Estimated by a model fitted to DFT

With estimated r2SCAN+rVV10, we obtain for Fm-3m Al(111) on Im-3m Li(110) a work of separation of 1.4 J/m².

Calculations on α-W(111) grown on NiPS$_{3}$(001) with estimated r2SCAN+rVV10 (remark: this method failed a lab check: work of separation) yield a work of separation of 2.6 J/m².

Calculations on As(0001) grown on ZrOS(110) with estimated r2SCAN+rVV10 (remark: this method failed a lab check: work of separation) yield a work of separation of 0.4 J/m².

Calculations on NiSb(0001) grown on YTaO$_{4}$(010) with estimated r2SCAN+rVV10 (remark: this method failed a lab check: work of separation) yield a work of separation of 1.6 J/m².

With estimated r2SCAN+rVV10, we obtain for TaB$_{2}$(10-11) grown on SrPd$_{5}$(10-10) a work of separation of 3.5 J/m².

Calculations on Fe(110) grown on Ru$_{5}$Si$_{3}$(110) with estimated r2SCAN+rVV10 yield a work of separation of 4.9 J/m².

Calculations on Fe$_{3}$Al(100) grown on MgCu$_{2}$(110) with estimated r2SCAN+rVV10 yield a work of separation of 3.3 J/m².

With estimated r2SCAN+rVV10, we obtain for the LiCl(110)–Ir(001) interface (remark: this method failed a lab check: a work of adhesion's change between two substrates) a work of separation of 0.7 J/m².